compound	space group	method	cohesive energy (E_coh) [eV atom⁻¹]
Zr7TaC8	No. 225	ML-r2SCAN meta-GGA	7.77
TlAg3F6I2	No. 12	ML-r2SCAN+rVV10	2.97
ScPd5Mg2	I4/mmm	ML-r2SCAN meta-GGA	4.28
Hf13Ta2NbN16	No. 123	ML-r2SCAN meta-GGA	7.47